Rough figures, taken from calculations and perturbed at random

According to approximate hybrid DFT (HSE06), a Si–Ba defect pair (Si_{Hf}–Ba_{Hf}) in monoclinic HfO2 (remark: the host may rearrange around Ba_Hf–Si_Hf(+1); a lower state of Ba_Hf–Si_Hf(+1) may be missing; the host may rearrange around Ba_Hf(+1); a lower state of Ba_Hf(+1) may be missing) has a binding energy for Ba_{Hf}^{+} + Si_{Hf}^{0} -> (Ba_{Hf}-Si_{Hf})^{+} (positive = bound) of 2.07 eV.